Estimates for ideal, clean interfaces

compound	functional	remark	ideal work of separation [J/m^2]
Ni3S2(10-11) [R32] grown on YbIn(110) [Pm-3m]	ML-estimated r²SCAN+rVV10	-	1.85
ScGe(111) [Cmcm] grown on CsO(011) [Immm]	ML-estimated r²SCAN+rVV10	this method failed a lab check: work of separation	0.38
Cmmm BiTi8O7(010) on Pnma TiB(101)	ML-estimated r²SCAN+rVV10	-	3.33
Pb(110) [Fm-3m] grown on SrCu2O2(100) [I41/amd]	ML-estimated r²SCAN+rVV10	this method failed a lab check: work of separation	0.86
Ag2F(01-11) [P-3m1] grown on ScB12(110) [Fm-3m]	ML-estimated r²SCAN+rVV10	-	2.56
Pnma IrSi(101) on Cmcm ZrGe2(021)	ML-estimated r²SCAN+rVV10	-	2.16
Cd(10-10) [P63/mmc] grown on TiAl3(112) [I4/mmm]	ML-estimated r²SCAN+rVV10	-	1.81
PtSe2(0001) [P-3m1] grown on Rb2O(111) [Fm-3m]	ML-estimated r²SCAN+rVV10	this method failed a lab check: work of separation	0.48
Pd13Te3(111) [Fd-3m] grown on InAs(111)A [F-43m]	ML-estimated r²SCAN+rVV10	this method failed a lab check: work of separation	2.44
Pd4Se(100) [P-421c] grown on Hf2Te(100) [C2/m]	ML-estimated r²SCAN+rVV10	-	3.17
Fm-3m NaBr(100) on P-3m1 MgI2(01-11)	ML-estimated r²SCAN+rVV10	-	0.28
LaZn(110) [Pm-3m] grown on CaNb2O6(100) [Pbcn]	ML-estimated r²SCAN+rVV10	this method failed a lab check: work of separation	1.52
IrO2(100) [P42/mnm] grown on LaPt2(110) [Fd-3m]	ML-estimated r²SCAN+rVV10	-	3.85
R-3m PtTe(0001) on R-3m Bi(0001)	ML-estimated r²SCAN+rVV10	-	0.49
P4/mmm CoPt(100) on Pnma ZrGe(001)	ML-estimated r²SCAN+rVV10	-	3.51
Fm-3m CoSi2(111) on C2/m Sc2Si2O7(010)	ML-estimated r²SCAN+rVV10	this method failed a lab check: work of separation	1
NbRu(101) [P4/mmm] grown on NaH(100) [Fm-3m]	ML-estimated r²SCAN+rVV10	this method failed a lab check: work of separation	1.21
Li2O(111) [Fm-3m] grown on GaN(110) [F-43m]	ML-estimated r²SCAN+rVV10	-	0.91
Re(0001) [P63/mmc] grown on PtGe2(010) [Pnnm]	ML-estimated r²SCAN+rVV10	-	3.2
V3Sb(111) [Pm-3n] grown on Pt6Si5(001) [P21/m]	ML-estimated r²SCAN+rVV10	-	4.22
Cmcm V2B3(010) on Fddd Ag2SO4(001)	ML-estimated r²SCAN+rVV10	this method failed a lab check: work of separation	2.6
RuAl(111) [Pm-3m] grown on HgIn(10-14) [R-3m]	ML-estimated r²SCAN+rVV10	-	3.1
P6/mmm VB2(10-12) on Pnma PtSi(100)	ML-estimated r²SCAN+rVV10	-	4.02
NbAs(001) [I41md] grown on RbHoS2(0001) [R-3m]	ML-estimated r²SCAN+rVV10	this method failed a lab check: work of separation	0.28